These calculated values have been blurred a little, so none is exact

When the (Ca_Hf–Zr_Hf) defect complex in monoclinic hafnium dioxide is calculated with approximate HSE06, the complex binding energy (Fermi energy at the conduction band edge, positive if bound) is -0.16 eV.
We ran approximate HSE06 on the (B_Si–Li_i) defect complex in α-quartz silicon(IV) oxide (No. 154) (remark: the host may rearrange around B_Si–Li_i(-2); some electrons of B_Si–Li_i(-2) may be the host's own; B_Si–Li_i(-2) may not be converged; the host may rearrange around Li_i(-1)) and found that its complex binding energy ((B_Si-Li_i)⁻² from B_Si⁻¹ + Li_i⁻¹, positive if bound) is 0.34 eV.
When interstitial germanium diffusion in monoclinic zirconium oxide (No. 14) (charge state 0) is calculated with approximate r2SCAN, the migration barrier within the (1 0 0) plane is 2.09 eV.
We ran approximate HSE06 on the (Cd_Ga–Li_i) defect complex in wurtzite gallium mononitride and found that its complex binding energy (Fermi energy at mid-gap, positive if bound) is 0.97 eV.
When the (Ge_Si–Sn_Si) defect complex in elemental silicon-I is calculated with approximate HSE06, the complex binding energy (neutral pair from neutral constituents, positive if bound) is 0.21 eV.
When the (Si_Al–O_i) defect complex in α-aluminium oxide is calculated with approximate HSE06, the complex binding energy ((Si_Al-O_i)⁻¹ from Si_Al⁺¹ + O_i⁻², positive if bound) is 1.03 eV.